Neural-network predictions for materials that may not exist

We ran ML-r2SCAN with HSE06's shift on a-Nb–Sn–Ge–S (49 at.% Nb, 20 at.% Sn, 21 at.% Ge and 10 at.% S) (remark: a learned potential made the glass; this method failed a lab check) and found that its predicted Tauc gap is 2.17 eV.